Y$_2$ScMn$_3$In$_6$Rh$_3$ (space group No. 64) | ML-r²SCAN | cohesive energy: 4.03 eV/atom
Sr$_2$Ca$_2$Si$_3$Sn$_3$O$_{16}$ (space group No. 1) | ML-r²SCAN | cohesive energy: 5.74 eV/atom